crystal & functional & interface dipole [eV] \\
\hline
MoO3 (100) [Pnma] on AcOBr (001) [P4/nmm] & ML-r²SCAN+rVV10 & 0.1 \\
CsF (100) [Fm-3m] on GaSb (110) [F-43m] & ML-r²SCAN+rVV10 & -0.6 \\